Estimates, from a fitted model

# ML-estimated E_g [eV]; ML-estimated melting point [kelvin]; ML-estimated bulk modulus [gigapascals]; ML-estimated high-frequency dielectric constant; ML-estimated elastic modulus [GPa]
TmLi6Ru3O9 is 0.43, 1400, 115, 7.2, 132
Cu3NbS3.51Se0.49 is 2.46, 1400, 44.8, 5.8, 65
Na5Er2B9O19 is 4.75, 1200, 49.8, 2.47, 72
K3Ga3Sn0.02Ge6.98S20 is 3.20, 1000, 26.7, 4.83, 40.2
La3InGe0.475Sn0.025S7 is 2.54, 1600, 59, 6.2, 71
Zn0.79Hg0.21Te is 1.34, 1300, 47.3, 8.1, 56
In0.89Al1.11CuS3.5 is 2.25, 1300, 59, 5.6, 69
Tl6ZnTe2O10 is 2.65, 970, 51, 5.3, 51
NaIn3O5 is 3.31, 1800, 134, 3.92, 146
InCuSiS4 is 2.57, 1200, 48.8, 5.7, 60
SrY2Ti3O10 (C222) is 3.30, 2000, 163, 4.94, 229
CuAgPSe4 is 1.38, 730, 29.9, 8.5, 31.1
CsAlH4 is 6.00, 520, 9.1, 2.57, 13.8
Li2CuV2O7 is 2.17, 1200, 71, 4.01, 94
Cu1.8S0.5O0.5 (R-3m) is 1.86, 1300, 92, 7.8, 56
KSbTe2 is 0.50, 910, 24.1, 12.8, 33.5
Zn3SeO6 is 3.91, 1300, 96, 3.33, 93
Na3Ta3ZnBr18Cl2 is 2.67, 610, 11.4, 3.66, 14.9
Tl9NdTe6 (I4/mcm) is 0.49, 970, 30.3, 16.8, 39.1
KZn2FeBr2O3 is 3.05, 1100, 30.5, 3.22, 37.9
Li4SiS4 is 4.32, 1200, 37.8, 3.99, 51
Be(BiS2)2 is 1.36, 1100, 35.8, 9.9, 48.4
In0.2Si0.11As0.8P0.89 is 1.26, 930, 43.4, 11.3, 68
NdAg9B4CO14 is 2.47, 1200, 87, 3.93, 58
Sr2Hf3Pb3S2O17 is 4.04, 1600, 77, 3.88, 97
Si4P4Ir (P1) is 1.84, 1600, 130, 13.0, 208
GdBi(AlO3)2 is 4.07, 1700, 168, 4.69, 233
Ge0.85Sn0.15S is 1.49, 820, 34.1, 10.9, 46.7
K2MgSiS4 is 4.14, 1200, 25.0, 3.70, 32.3
Zn0.89Ni0.11Se is 2.09, 1400, 60, 6.7, 68
Zn3In2Se6 is 2.02, 1300, 43.1, 6.6, 56
PH4NO2 is 7.21, 430, 15.6, 2.35, 22.7